Machine-learning estimates, not calculations

crystal  space group  system  method  binding energy, neutral complex from neutral partners [eV]
3C-SiC  F-43m  nearest-neighbour pair of the P-on-Si substitution and one Ge atom in place of a host Si atom  ML-predicted HSE06  -0.01